Neural-network predictions for real and hypothetical materials (not first-principles results)

With ML-r2SCAN, we obtain for Ti2Pd2AlGe in I-42d a predicted energy gap including spin-orbit interaction of 0.06 eV. Calculations on Mo2AgCaRb3O8 in No. 2 with ML-r2SCAN yield an infrared intensity sum of 7858 km/mol. With ML-r2SCAN, we obtain for CuAgY2O4 in No. 187 an E_b (hole polaron) of 240 meV. With ML-r²SCAN+rVV10 shifted to the HSE06 gap, we obtain for C22H22I2S2 in No. 2 an absorption coefficient at 589 nm from direct transitions of 0.0 per μm. Calculations on Sn4Cu in No. 152 with ML-r2SCAN yield a ρ_calc of 7.21 g/cm^3. Calculations on Zn–Sn–Ga–O glass (19.5 at.% Zn, 16.6 at.% Sn, 4.5 at.% Ga and 59.4 at.% O) with ML-r²SCAN with HSE06's shift (remark: a learned potential made the glass; this method failed a lab check) yield a refractive index (633 nm) of 2.051. With ML-r²SCAN+rVV10, we obtain for In2BeOS3 in No. 1 a phonon band centre of 287 1/cm. With ML-r2SCAN, we obtain for Bi6Hg4Gd3S16Br3O14 in No. 2 (at T = 300 K) a frequency ω at which the normalized cumulative κ_L reaches 50% of 25.0 1/cm. Calculations on Ba2Mn3FeP6O24 in No. 1 with ML-r²SCAN+U yield a ρ_calc of 3.84 g/cm^3. With ML-r²SCAN + spin-orbit coupling, we obtain for B2H3AuN6O2 in No. 14 a conduction band spin splitting parameter α_c of 0.0000 eV Å. With ML-r2SCAN, we obtain for MnAgAs in P4/nmm a d ln M/d ln V of 0.43. Calculations on Pd2RuHf in No. 57 with ML-r2SCAN yield a longitudinal sound velocity of 5.00 km/s. Calculations on an O interstitial in AgNa2KO2 in No. 58 with ML-DD-RSH-CAM (remark: further charges may be stable) yield a charge-state transition level (0/+) under the CBM of 3.41 eV. With ML-r2SCAN, we obtain for YCoZn in Pnma a total solar absorptance of an opaque surface of 39.2 %. Calculations on ScGeBiCSe5O5 in P21 with ML-r²SCAN+U yield a longitudinal sound velocity of 3.21 km/s. With ML-r²SCAN+U shifted to the HSE06 gap, we obtain for Ba4Mn2O7 in Cmce a birefringence at 589 nm of 0.066. Calculations on Au2CuZr in No. 59 with ML-r2SCAN yield an unscreened intraband plasma energy of 4.69 eV. With ML-r2SCAN, we obtain for Rb2Na4Se3 in C2/m a predicted a_V (lowest direct gap) of -2.36 eV. Calculations on Eu2O3 in P-3m1 (at 300 K) with ML-r2SCAN yield a lattice thermal diffusivity α_L of 2.73 mm²/s. Calculations on Cu8Ga8Tl3TaO22 in No. 81 with ML-r²SCAN + spin-orbit coupling yield a conduction band spin splitting parameter α_c of 0.1186 eV Å. With ML-r2SCAN, we obtain for N3Pd2Al9 in No. 71 a maximum plasma frequency of 4.18 eV. Calculations on GaZn2Mg8 in No. 12 with ML-r2SCAN yield a maximum plasma frequency of 6.34 eV. Calculations on Ta4LiKTe3 in No. 62 with ML-r2SCAN yield a shear sound velocity of 1.56 km/s. Calculations on Zn2RhSn2 in C2/m with ML-r2SCAN yield a N(E_F) of 0.339 per eV per atom.